- CaAu2(SO4)4 (Imm2): ML-GW (G₀W₀@r2SCAN) estimated band gap 4.63 eV
- orthorhombic platinum monosilicide (Pnma, #62), (100) surface plane: ML-r²SCAN work function 5.03 eV
- tetragonal Cu4SrO3 (I4_1/amd, #141), V_O[0] defect, O-rich conditions: ML-r²SCAN defect formation energy 3.41 eV
- interface between Ti(0001) and ReB2(10−10): ML-r2SCAN+rVV10 (remark: this method failed a lab check) work of separation 6.06 J/m²
- interface between V(110) and ZnWO4(010): ML-r2SCAN+rVV10 with HSE06 band edges electron barrier 0.43 eV
- tetragonal Mg3GeO5 (P4/nmm, #129), N_O defect: ML-HSE (remark: further charges may be stable) transition level above valence band (+1/0) 0.80 eV
- β-Al0.25In0.5Ga1.25O3/β-Al0.75In0.5Ga0.75O3 heterojunction, coherently strained to (−201)-oriented β-AlGaO3: an ML model of a dielectric-dependent hybrid + SOC (remark: this method failed a lab check) hole barrier from the first layer into the second 0.09 eV
- a-Co76Hf8P16 (at.%): ML-r²SCAN (remark: a learned potential made the glass; the modulus is about 15% above a fully relaxed glass's) Young's modulus 161 GPa
- cubic CdNiMg2 (Fm-3m, #225), (110) surface plane: ML-RPBE adsorption energy of S by RPBE -1.89 eV
- In0.0625Al0.875Ga0.0625N/CdZnO (18.75% Cd) heterojunction, coherently strained to (10−10)-oriented ZnO: ML-HSE06 + SOC (remark: this method failed a lab check) hole barrier from the first layer into the second -0.49 eV
- orthorhombic Ga2Pd2Ba3 (Immm, #71): ML-r²SCAN resistivity at 300 K 92 μΩ cm
- Sr2HfO4 (Pbam), Ru on Sr's site: ML-DD-RSH-CAM (remark: further charges may be stable) transition level above valence band (0/-1) 5.35 eV
- melt-quenched amorphous Ga30Ge39Te31 (at.%): ML-r²SCAN (remark: a learned potential made the glass) static dielectric constant 19.5
- tetragonal Zn4CsP3 (P4/mmm, #123), (113) surface plane: ML-r²SCAN ionization potential 3.54 eV
- Fm-3m CdO(100) on R3m GeTe(11-20): ML-r2SCAN+rVV10 (remark: this method failed a lab check) work of separation 0.73 J/m²
- bcc nickel, dilute Ge dopant: ML-r²SCAN heat of solution from its element -0.79 eV
- hexagonal Al16Ga7Ti6 (P-6m2, #187): ML-r²SCAN bulk modulus 107 GPa
- orthorhombic Be2ZnS3 (Fdd2, #43): ML-r2SCAN+rVV10 estimated band gap 3.55 eV
- Fe3Ga2Si4 (Cmcm): ML-HSE estimated band gap 0.00 eV
- monoclinic Ta2Ac2N5 (C2/m, #12): ML-r²SCAN estimated band gap 0.00 eV
- CdCrO4 (Cmcm): ML-r²SCAN mean electron mass 2.8 electron masses
- rhombohedral Ca5GeSi2 (R-3m, #166): ML-r²SCAN energy of formation -0.55 eV per atom
- Ga (Fm-3m), dilute Ta solute: ML-r²SCAN heat of solution from its element 0.09 eV
- triclinic PPo2F6 (P-1, #2), (111) surface plane: ML-r2SCAN+rVV10 ionization potential 6.48 eV